At the ML-r²SCAN level, La₂ScCu₃ (space group P3̄m1) shows an optical absorption per unit volume of a small spherical particle in water between 700 and 1350 nm of 7.49 μm²/μm³.
At the ML-r²SCAN level, La₃Rh₄Y₂ (space group C2/m) shows an ε_2 at 0.75 eV excluding the intraband (Drude) term of 37.9.